Estimated by a model fitted to DFT

We ran ML-r2SCAN+rVV10 on the Pt3Sn (111)/Ta3N5 (110) (pseudobrookite structure) interface (remark: this method failed its lab check) and found that its work of separation W_sep is 1.6 J/m².

When Pm-3m Ba3SnO(100) on Pm-3m BaMoO3(110) is calculated with ML-r2SCAN+rVV10, the work of separation W_sep is 1.3 J/m².

We ran ML-r2SCAN+rVV10 on Pm-3m LuPd (100) with a Fd-3m LiGa (100) overlayer and found that its work of separation W_sep is 2.2 J/m².

We ran ML-r2SCAN+rVV10 on P4_2/nmc ZrO2 (001) with a Pbca HfO2 (001) overlayer and found that its work of separation W_sep is 3.5 J/m².

When the Ti (0001)/KTaO3 (110) (cubic perovskite structure) interface is calculated with ML-r2SCAN+rVV10 (remark: this method failed a lab check: a work of adhesion's change between two substrates), the work of separation W_sep is 2.4 J/m².

When I4/mcm CuAl2 (110) with a Cmcm SrSn (001) overlayer is calculated with ML-r2SCAN+rVV10, the work of separation W_sep is 1.3 J/m².

When R-3m GaGeTe (0001) with a Fm-3m VH2 (111) overlayer is calculated with ML-r2SCAN+rVV10 (remark: this method failed a lab check: work of separation), the work of separation W_sep is 0.4 J/m².

When Fdd2 Y3Ge5 (011) with a Cmcm YSi (111) overlayer is calculated with ML-r2SCAN+rVV10, the work of separation W_sep is 2.1 J/m².